Surrogate-model predictions for real and hypothetical materials.

ML-r²SCAN predicts that Hf7Ti2Mn5NbGa (space group Fmm2) has a plasma frequency of 2.0 eV.
ML-r²SCAN predicts that CaGa8Ni6Ge3Pt2 (space group I4/mmm) has a plasma frequency of 4.5 eV.
ML-r²SCAN gives ScRuGa2 (space group Cmcm) a plasma frequency of 4.4 eV.
ML-r²SCAN gives Mn4Si2B12Ir14Pd3 (space group P-1) a plasma frequency of 2.3 eV.
ML-r²SCAN gives Ti6Nb2Si3Ge (space group R-3m) a plasma frequency of 2.6 eV.
ML-r²SCAN gives Ti4ZnAl4 (space group P321) a plasma frequency of 2.5 eV.
ML-r2SCAN, from the Fermi surface gives Sr3Pt (space group P6322) a mean plasma frequency of 2.0 eV.
ML-r²SCAN gives Pd2NiPt (space group P4mm) a plasma frequency of 6.5 eV.
ML-r²SCAN gives Ba2Ca12ScIr2Au12 (space group R-3m) a plasma frequency of 3.0 eV.
ML-r²SCAN predicts that YMnCoSi2 (space group I-4m2) has a plasma frequency of 3.2 eV.
ML-r2SCAN+rVV10 gives PbAl2S3 (space group P-3m1) a plasma frequency of 3.3 eV.
ML-r²SCAN gives Sc4RhCu2Ga (space group R-3m) a plasma frequency of 3.9 eV.
ML-r²SCAN gives La6NiMn5 (space group Immm) a plasma frequency of 2.3 eV.
ML-r²SCAN predicts that CoRhSn2 (space group Pmma) has a plasma frequency of 3.8 eV.
ML-r2SCAN+rVV10 gives MgSnO (space group Pmma) a plasma frequency of 6.0 eV.
ML-r²SCAN gives La6Zn7 (space group R-3m) a plasma frequency of 3.0 eV.
ML-r2SCAN, from the Fermi surface predicts that Lu6Cu23 (space group Fm-3m) has a mean plasma frequency of 3.6 eV.
ML-r²SCAN gives Zr4NbZn12Mo3Pd (space group P4mm) a plasma frequency of 2.8 eV.
ML-r²SCAN gives Y2Cu3Si (space group Fmmm) a plasma frequency of 3.6 eV.
ML-r²SCAN predicts that Ba2Sr8Y5Ni4Ag6 (space group Amm2) has a plasma frequency of 1.9 eV.
ML-r²SCAN gives Mg3ZnGa2 (space group Cmmm) a plasma frequency of 9.0 eV.
ML-r2SCAN+rVV10 gives MgSc5S6 (space group C2/m) a plasma frequency of 4.1 eV.
ML-r²SCAN gives Hf4Ir2In3 (space group C2/m) a plasma frequency of 2.8 eV.
ML-r²SCAN predicts that YFeZn (space group R3m) has a plasma frequency of 2.7 eV.
ML-r²SCAN gives BaCaCu2Zn2 (space group P-3m1) a plasma frequency of 4.8 eV.
ML-r2SCAN+rVV10 gives CsY6Si3Te9 (space group P1) a plasma frequency of 1.6 eV.
ML-r²SCAN predicts that CaPt8Sb2 (space group C2/m) has a plasma frequency of 3.3 eV.
ML-r²SCAN gives Ti5Al2Te2 (space group Cmce) a plasma frequency of 1.3 eV.
ML-r²SCAN gives Hf4Sc3Nb9Sb16 (space group Pn-3) a plasma frequency of 2.1 eV.
ML-r²SCAN gives KTi5Se8 (space group C2/m) a plasma frequency of 1.1 eV.
ML-r²SCAN predicts that RhSn2 (space group Cmce) has a plasma frequency of 4.1 eV.
ML-r²SCAN gives Hf3Te (space group P4/mmm) a plasma frequency of 3.8 eV.